A fitted model's guesses for materials that may not exist (not simulated directly)

1. amorphous Ge<sub>12</sub>As<sub>47</sub>Se<sub>41</sub>: ML-r2SCAN+rVV10 (remark: a learned potential made the glass) Young's modulus 19 GPa
2. amorphous Zr<sub>0.55</sub>Hf<sub>0.45</sub>O<sub>1.106</sub>N<sub>0.596</sub>: ML-r2SCAN+rVV10 (remark: a learned potential made the glass) Young's modulus 155 GPa
3. amorphous Ga<sub>28</sub>Te<sub>42</sub>Se<sub>30</sub>: ML-r2SCAN+rVV10 (remark: a learned potential made the glass) Young's modulus 25 GPa
4. amorphous Si<sub>0.83</sub>Sr<sub>0.17</sub>O<sub>1.331</sub>N<sub>0.333</sub>: ML-r2SCAN+rVV10 (remark: a learned potential made the glass) Young's modulus 85 GPa
5. amorphous Al75Zr19Hf6 oxide: ML-r2SCAN+rVV10 (remark: a learned potential made the glass) Young's modulus 154 GPa
6. amorphous Co<sub>81</sub>La<sub>10</sub>Hf<sub>9</sub>: ML-r²SCAN (remark: a learned potential made the glass; the modulus is about 15% above a fully relaxed glass's) Young's modulus 104 GPa
7. amorphous 70.1MgO·29.9P<sub>2</sub>O<sub>5</sub>: ML-r2SCAN+rVV10 (remark: a learned potential made the glass) Young's modulus 80 GPa
8. amorphous Fe81La11Nb3W5: ML-r²SCAN (remark: a learned potential made the glass; the modulus is about 15% above a fully relaxed glass's) Young's modulus 97 GPa
9. amorphous Pd<sub>81</sub>Ta<sub>12</sub>B<sub>7</sub>: ML-r²SCAN (remark: a learned potential made the glass; the modulus is about 15% above a fully relaxed glass's) Young's modulus 91 GPa
10. amorphous Ga57Zn22S12Hf9 oxide: ML-r2SCAN+rVV10 (remark: a learned potential made the glass) Young's modulus 98 GPa
11. amorphous 38.9Ta<sub>2</sub>O<sub>5</sub>·36.1SnO<sub>2</sub>·25MgO: ML-r2SCAN+rVV10 (remark: a learned potential made the glass) Young's modulus 108 GPa
12. amorphous La38Zr34Hf28 oxide: ML-r2SCAN+rVV10 (remark: a learned potential made the glass) Young's modulus 111 GPa
13. amorphous Zr<sub>82</sub>Co<sub>18</sub>: ML-r²SCAN (remark: a learned potential made the glass; the modulus is about 15% above a fully relaxed glass's) Young's modulus 67 GPa
14. amorphous Si<sub>0.44</sub>Al<sub>0.36</sub>Ca<sub>0.2</sub>O<sub>0.679</sub>N<sub>0.627</sub>: ML-r2SCAN+rVV10 (remark: a learned potential made the glass) Young's modulus 144 GPa
15. amorphous 54TiO<sub>2</sub>·22.6Ta<sub>2</sub>O<sub>5</sub>·16.1Bi<sub>2</sub>O<sub>3</sub>·7.3Nb<sub>2</sub>O<sub>5</sub>: ML-r2SCAN+rVV10 (remark: a learned potential made the glass) Young's modulus 87 GPa
16. amorphous Si34Zr30N20Mg16 oxide: ML-r2SCAN+rVV10 (remark: a learned potential made the glass) Young's modulus 91 GPa
17. amorphous Ag<sub>16</sub>Sb<sub>12</sub>Te<sub>68</sub>Se<sub>4</sub>: ML-r2SCAN+rVV10 (remark: a learned potential made the glass) Young's modulus 27 GPa
18. amorphous Fe44Zr35Hf21 oxide: ML-r2SCAN+rVV10 (remark: a learned potential made the glass) Young's modulus 123 GPa
19. amorphous 49.3Y<sub>2</sub>O<sub>3</sub>·50.7ZrO<sub>2</sub>: ML-r2SCAN+rVV10 (remark: a learned potential made the glass) Young's modulus 122 GPa
20. amorphous 28.6Nb<sub>2</sub>O<sub>5</sub>·21.8La<sub>2</sub>O<sub>3</sub>·17.6Al<sub>2</sub>O<sub>3</sub>·31.9ZrO<sub>2</sub>: ML-r2SCAN+rVV10 (remark: a learned potential made the glass) Young's modulus 98 GPa
21. amorphous 28.2Ta<sub>2</sub>O<sub>5</sub>·38.5SiO<sub>2</sub>·33.3ZrO<sub>2</sub>: ML-r2SCAN+rVV10 (remark: a learned potential made the glass) Young's modulus 86 GPa
22. amorphous As19S81: ML-r2SCAN+rVV10 (remark: a learned potential made the glass) Young's modulus 11 GPa
23. amorphous 33.1Li<sub>2</sub>O·32.4SiO<sub>2</sub>·26.8SnO<sub>2</sub>·7.7Ga<sub>2</sub>O<sub>3</sub>: ML-r2SCAN+rVV10 (remark: a learned potential made the glass) Young's modulus 88 GPa
24. amorphous 64.9SiO<sub>2</sub>·27ZrO<sub>2</sub>·4.9Al<sub>2</sub>O<sub>3</sub>·3.2B<sub>2</sub>O<sub>3</sub>: ML-r2SCAN+rVV10 (remark: a learned potential made the glass) Young's modulus 71 GPa
25. amorphous Si<sub>0.46</sub>Zr<sub>0.29</sub>Hf<sub>0.25</sub>O<sub>1.128</sub>N<sub>0.581</sub>: ML-r2SCAN+rVV10 (remark: a learned potential made the glass) Young's modulus 133 GPa
26. amorphous Ti10Si20Se25Te45: ML-r2SCAN+rVV10 (remark: a learned potential made the glass) Young's modulus 18 GPa
27. amorphous 49.6In<sub>2</sub>O<sub>3</sub>·21.4B<sub>2</sub>O<sub>3</sub>·29.1SnO<sub>2</sub>: ML-r2SCAN+rVV10 (remark: a learned potential made the glass) Young's modulus 101 GPa
28. amorphous 56Al<sub>2</sub>O<sub>3</sub>·44Ta<sub>2</sub>O<sub>5</sub>: ML-r2SCAN+rVV10 (remark: a learned potential made the glass) Young's modulus 117 GPa
29. amorphous In<sub>15</sub>Ge<sub>41</sub>Te<sub>44</sub>: ML-r2SCAN+rVV10 (remark: a learned potential made the glass) Young's modulus 35 GPa
30. amorphous In<sub>0.62</sub>Mg<sub>0.32</sub>B<sub>0.06</sub>O<sub>1.06</sub>N<sub>0.187</sub>: ML-r2SCAN+rVV10 (remark: a learned potential made the glass) Young's modulus 110 GPa
31. amorphous 34.1Ta<sub>2</sub>O<sub>5</sub>·24.6Nb<sub>2</sub>O<sub>5</sub>·41.3ZrO<sub>2</sub>: ML-r2SCAN+rVV10 (remark: a learned potential made the glass) Young's modulus 91 GPa
32. amorphous Hf68Ga18Al14 oxide: ML-r2SCAN+rVV10 (remark: a learned potential made the glass) Young's modulus 146 GPa